Predictions of a model fitted to DFT:

Calculations on an orthorhombic La2Mg5In3Si2(010) slab (Pmm2, orthorhombic) with ML-r2SCAN meta-GGA yield a surface energy σ of 0.84 J/m2.
Calculations on an orthorhombic Ba3Ga4O9(110) slab (Cmm2, orthorhombic) with ML-r2SCAN meta-GGA yield a surface energy σ of 0.96 J/m2.